Within ML-r2SCAN+rVV10, AgCl6Ge2H4N (P2_1) is found to have a formation energy of -0.81 eV atom⁻¹.
Ge3Rb3S8Sb (R-3m) was studied in ML-hybrid DFT (HSE06), where its estimated VBM–CBM gap equals 1.90 eV.
P-3m1 Ta2C(10-10) on P-4m2 AlInAs2(001) [zincblende (100)] was studied in ML-r2SCAN+rVV10 with HSE06 band edges (remark: this method failed a lab check), where its n-type Schottky barrier height equals 0.61 eV.
A v_Sb^0 center in titanium monoantimonide (P6_3/mmc) (Sb-rich) was studied in ML-DFT (r2SCAN), where its defect formation energy equals 3.74 eV.